Machine-learning estimates, not calculations

* film of monoclinic Ni3Sn4(001) on cubic ScPt3(100): ML-r²SCAN+rVV10 W_sep 3.67 J/m^2
* R3m BaTiO3(11-20) on Pnma BiCuS2(001): ML-r²SCAN+rVV10 W_sep 0.47 J/m^2
* film of tetragonal V8N(110) on cubic Pb(111): ML-r²SCAN+rVV10 W_sep 2.63 J/m^2
* film of tetragonal CoPt(100) on cubic Fe3Si(110): ML-r²SCAN+rVV10 W_sep 4.41 J/m^2
* film of tetragonal MnGa(001) on hexagonal Tl(10-10): ML-r²SCAN+rVV10 W_sep 1.87 J/m^2
* film of orthorhombic CsPbBr3(010) on rhombohedral KDyS2(10-14): ML-r²SCAN+rVV10 W_sep 0.63 J/m^2
* film of hexagonal ZrB2(10-11) on hexagonal TaB2(0001): ML-r²SCAN+rVV10 W_sep 4.51 J/m^2
* film of hexagonal La(0001) on hexagonal Mn5Ge3(10-10): ML-r²SCAN+rVV10 W_sep 2.51 J/m^2
* film of orthorhombic Sr2Nb2O7(010) on cubic Cu3TaSe4(110): ML-r²SCAN+rVV10 W_sep 0.69 J/m^2
* film of cubic Pt(110) on cubic HfRu(110): ML-r²SCAN+rVV10 W_sep 5.14 J/m^2
* film of TaN(11-20) [P-62m] on cubic Co(110): ML-r²SCAN+rVV10 W_sep 2.84 J/m^2
* film of cubic Pd3Sn(110) on hexagonal ThIr5(10-10): ML-r²SCAN+rVV10 W_sep 3.39 J/m^2
* film of cubic Si(100) on rhombohedral Bi2GeTe4(0001): ML-r²SCAN+rVV10 W_sep 0.74 J/m^2
* Im-3m W(110) on Pnma PrScO3(100): ML-r²SCAN+rVV10 (remark: this method failed a lab check: work of separation) W_sep 2.18 J/m^2
* film of tetragonal TiAlN2(001) [rock salt (100)] on orthorhombic TaB(001): ML-r²SCAN+rVV10 W_sep 3.82 J/m^2
* P63/mcm Zr5Al3C(10-11) on P63/mmc Be(0001): ML-r²SCAN+rVV10 W_sep 3.08 J/m^2
* film of trigonal CdAs2O6(10-12) on cubic GaAs(110): ML-r²SCAN+rVV10 W_sep 0.71 J/m^2
* film of cubic FeNi3(111) on orthorhombic IrSi(101): ML-r²SCAN+rVV10 W_sep 4.11 J/m^2
* P63/mmc MnAs(10-10) on Pnma Sn2S3(001): ML-r²SCAN+rVV10 (remark: this method failed a lab check: work of separation) W_sep 0.65 J/m^2
* film of rhombohedral Ni3S2(10-11) on cubic NbIr3(100): ML-r²SCAN+rVV10 W_sep 3.4 J/m^2
* film of cubic TbMg(110) on tetragonal AuI(001): ML-r²SCAN+rVV10 (remark: this method failed a lab check: work of separation) W_sep 1.56 J/m^2
* film of cubic GaSb(111)A on rhombohedral La2GeI2(0001): ML-r²SCAN+rVV10 W_sep 0.24 J/m^2
* film of tetragonal AgAuF4(112) on rhombohedral RbHoO2(10-14): ML-r²SCAN+rVV10 W_sep 1.02 J/m^2
* film of cubic TaC(100) on cubic Y2C3(100): ML-r²SCAN+rVV10 W_sep 1.77 J/m^2
* film of hexagonal Y5Ge3(10-10) on cubic BaNbO3(100): ML-r²SCAN+rVV10 W_sep 2.26 J/m^2
* film of cubic HfMo2(110) on trigonal Ta2N(10-10): ML-r²SCAN+rVV10 W_sep 4.6 J/m^2
* film of cubic HoTe(100) on cubic HfN(100): ML-r²SCAN+rVV10 W_sep 1.26 J/m^2
* film of HfO2(210) [Pca2_1] on monoclinic SnNb2O6(100): ML-r²SCAN+rVV10 W_sep 1 J/m^2
* Ce(001) on TiAl-ended Ti3AlN(001) (antiperovskite structure): ML-r²SCAN+rVV10 (remark: this method has passed no lab check, and failed one on pairs that react) W_sep 2.37 J/m^2
* Pm-3m MgPd(110) on P-4m2 InGaSb2(100) [zincblende (110)]: ML-r²SCAN+rVV10 (remark: this method failed a lab check: work of separation) W_sep 1.46 J/m^2
* Sn(100)–rutile-structured SiO2(100) interface: ML-r²SCAN+rVV10 (remark: this method failed a lab check: a work of adhesion's change between two substrates) W_sep 0.35 J/m^2
* film of hexagonal ZrTe(11-20) on orthorhombic OsP2(010): ML-r²SCAN+rVV10 (remark: this method failed a lab check: work of separation) W_sep 1.93 J/m^2